Task: estimate the ML-DFT (r2SCAN) result for KHF2 (space group No. 140) (remark: without LO-TO splitting).
Answer: highest phonon wavenumber at q = 0 (without LO–TO splitting) 1393 cm^-1

Task: estimate the ML-DFT (r2SCAN) result for RbLiSe (space group P4/nmm).
Answer: ΔE_f -1.40 eV per atom

Task: estimate the ML-r2SCAN+rVV10 with HSE06 band edges result for Li on Cd's site in AgCd2InS4 (space group I-42m) (in the growth that favours it most) (remark: further charges may be stable).
Answer: formation energy with the Fermi level at midgap 0.44 eV

Q: What does ML-DFT (r2SCAN) give for GaNb3O9 (space group P21)?
A: The high-frequency dielectric constant is 4.85.

Q: What does ML-DFT (r2SCAN) give for amorphous Fe66Si27Mg7 oxide (remark: a learned potential made the glass)?
A: The ε_s is 10.1.

Q: What does ML-r2SCAN+rVV10 give for the (100) surface of Ag3AuTeSe (space group I41md)?
A: The ionisation energy is 5.18 eV.

Q: What does ML-r2SCAN+rVV10 give for the tetragonal CuAl2(101)/hexagonal WC(10-10) interface (remark: this method failed a lab check)?
A: The work of interfacial separation is 3.53 J m⁻².

Q: What does ML-DFT (r2SCAN) give for a neutral vacancy on the O sublattice in Sr3Sc2O5F2 (space group No. 139) (under oxygen-rich conditions)?
A: The E_form is 6.66 eV.

Task: estimate the ML-DFT (r2SCAN) result for a (001)-oriented surface of Ba3Ru2O9 (barium ruthenium oxide) (space group No. 96).
Answer: ionisation energy 4.06 eV

Task: estimate the ML-DFT (r2SCAN) result for La3Ag2Zn (space group Cmmm).
Answer: rigidity modulus 18.3 GPa

Task: estimate the ML-r2SCAN+rVV10 with HSE06 band edges result for a film of hexagonal PdTe(10-10) on triclinic CaGe2O5(100) (remark: this method failed a lab check).
Answer: Schottky barrier height for electrons 1.19 eV

Q: What does ML-r2SCAN+rVV10 give for BaSe (barium selenide) (space group No. 194)?
A: The ΔE_f is -2.33 eV per atom.

Q: What does ML-r2SCAN+rVV10 give for a-La-Zr-Hf-Si-O (cation ratio La:Zr:Hf:Si = 44:32:19:5) (remark: a learned potential made the glass)?
A: The volumetric mass density is 6.42 g/cm^3.

Task: estimate the ML-DD-RSH-CAM result for an In-on-Mg substitution in Mg2ZnO3 (magnesium zinc oxide) (space group No. 36) (remark: further charges may be stable).
Answer: (+1/0) charge transition level above the VBM 6.03 eV

Q: What does ML-r2SCAN with HSE06 band edges give for AuAl2/Si(001), with La segregated at the interface (remark: this method failed a lab check)?
A: The Schottky barrier height for electrons is 0.41 eV.

Task: estimate the ML-DFT (r2SCAN) result for the (100) surface of SrYCuS3 (space group Cmcm).
Answer: ionisation energy 4.44 eV

Task: estimate the ML model of a learned potential result for amorphous silicon-arsenic-selenium (9 at.% Si, 10 at.% As and 81 at.% Se).
Answer: volumetric mass density 3.85 g/cm^3

Task: estimate the ML-DFT (r2SCAN) result for PdGaO4 (palladium gallium oxide) (space group No. 65).
Answer: rigidity modulus 84 GPa

Q: What does ML-r2SCAN+rVV10 with HSE06 band edges give for I-42d MgGeP2(001) on F-43m InSb(100)?
A: The valence band lineup (film measured from the substrate) is -0.80 eV.

Task: estimate the ML-hybrid DFT (HSE06) result for RbNaCaH4 (space group I4mm).
Answer: estimated energy gap 4.42 eV

Task: estimate the ML-r2SCAN+rVV10 result for Pd at infinite dilution in As (space group No. 166).
Answer: heat of solution with respect to the pure elemental solute 0.04 eV

Q: What does ML-r2SCAN+rVV10 give for LiIn2GaAs2Te2 (space group No. 115)?
A: The direction-averaged phonon thermal conductivity of the isotopically pure crystal at 300 K from the Boltzmann transport equation with r2SCAN is 8.9 W/m·K.

Q: What does ML-DD-RSH-CAM give for a Mn-on-W substitution in KWO3F (space group No. 150) (remark: further charges may be stable)?
A: The (+1/0) charge transition level above the VBM is 1.34 eV.

Task: estimate the ML-r2SCAN+rVV10 result for Bi2ZrO5 (space group C2).
Answer: bulk modulus B_0 69 GPa